Surrogate-model predictions

{"formula": "LaRh₂(100) on top of Ru₅Si₃(010)", "xc": "ML-r2SCAN+rVV10", "ideal work of separation [J m⁻²]": 3.8}
{"formula": "Ti₂InN(0001) on top of Cs₂ZrCl₆(111)", "xc": "ML-r2SCAN+rVV10", "remark": "this method failed a lab check: work of separation", "ideal work of separation [J m⁻²]": 0.5}
{"formula": "Co₂FeAl(100) on top of α-W(110)", "xc": "ML-r2SCAN+rVV10", "ideal work of separation [J m⁻²]": 5.2}
{"formula": "TiAl(110) on top of CuInSe₂(101)", "xc": "ML-r2SCAN+rVV10", "remark": "this method failed a lab check: work of separation", "ideal work of separation [J m⁻²]": 1.9}
{"formula": "Pm-3m SrTiO3(100) on F-43m InSb(110)", "xc": "ML-r2SCAN+rVV10", "ideal work of separation [J m⁻²]": 0.5}
{"formula": "Bi₂Ru₂O₇(110) on top of RbHoO₂(101̄4)", "xc": "ML-r2SCAN+rVV10", "remark": "this method failed a lab check: work of separation", "ideal work of separation [J m⁻²]": 1.4}
{"formula": "CdP₂(100) on top of ZnF₂(100)", "xc": "ML-r2SCAN+rVV10", "ideal work of separation [J m⁻²]": 0.5}
{"formula": "Fm-3m LaN(100) on P-43m Cu3NbS4(110)", "xc": "ML-r2SCAN+rVV10", "ideal work of separation [J m⁻²]": 1}
{"formula": "Pd₂Si(0001) on top of cubic GaN(111)B", "xc": "ML-r2SCAN+rVV10", "remark": "this method failed a lab check: work of separation", "ideal work of separation [J m⁻²]": 3}
{"formula": "Rh(111) on top of Bi₂O₂Te(112)", "xc": "ML-r2SCAN+rVV10", "remark": "this method failed a lab check: work of separation", "ideal work of separation [J m⁻²]": 1.8}
{"formula": "MgSe₂(100) on top of LuN(100)", "xc": "ML-r2SCAN+rVV10", "ideal work of separation [J m⁻²]": 0.7}
{"formula": "Ta₂N(0001) on top of HoTl(100)", "xc": "ML-r2SCAN+rVV10", "ideal work of separation [J m⁻²]": 3.9}
{"formula": "Cmc21 K2Se3(010) on P63mc MgTe(11-20)", "xc": "ML-r2SCAN+rVV10", "ideal work of separation [J m⁻²]": 0.5}
{"formula": "Tc(0001) on top of KBr(100)", "xc": "ML-r2SCAN+rVV10", "remark": "this method failed a lab check: work of separation", "ideal work of separation [J m⁻²]": 0.5}
{"formula": "Pm-3m Ba3SnO(100) on I-42d ZnGeAs2(100)", "xc": "ML-r2SCAN+rVV10", "remark": "this method failed a lab check: work of separation", "ideal work of separation [J m⁻²]": 1.7}
{"formula": "TaNi₃(001) on top of Ba₂OTe(001)", "xc": "ML-r2SCAN+rVV10", "remark": "this method failed a lab check: work of separation", "ideal work of separation [J m⁻²]": 1.2}
{"formula": "Pn-3m SiC2N4(110) on Fm-3m CdF2(111)", "xc": "ML-r2SCAN+rVV10", "ideal work of separation [J m⁻²]": 0.2}
{"formula": "Bi(011̄2) on top of MgCu₂(110)", "xc": "ML-r2SCAN+rVV10", "ideal work of separation [J m⁻²]": 1.8}
{"formula": "ZrGe₂(010) on top of ScAuSn(110)", "xc": "ML-r2SCAN+rVV10", "remark": "this method failed a lab check: work of separation", "ideal work of separation [J m⁻²]": 2.3}
{"formula": "P2/c InTaO4(110) on R-3 ZnPtF6(01-12)", "xc": "ML-r2SCAN+rVV10", "ideal work of separation [J m⁻²]": 0.6}
{"formula": "Ti-terminated CaTiO₃(010)–Cu(111) interface", "xc": "ML-r2SCAN+rVV10", "remark": "this method failed a lab check: a work of adhesion's change between two substrates", "ideal work of separation [J m⁻²]": 1.1}
{"formula": "Co₂AlSi₂(0001) on top of NdNbO₄(221̄)", "xc": "ML-r2SCAN+rVV10", "remark": "this method failed a lab check: work of separation", "ideal work of separation [J m⁻²]": 1.4}
{"formula": "Fd-3m ZrMo2(100) on P63/mmc NiSb(10-11)", "xc": "ML-r2SCAN+rVV10", "ideal work of separation [J m⁻²]": 3.7}
{"formula": "Cd(0001) on Ti-ended Ti3AlC2(0001) (312 MAX structure)", "xc": "ML-r2SCAN+rVV10", "remark": "this method has passed no lab check, and failed one on pairs that react", "ideal work of separation [J m⁻²]": 3}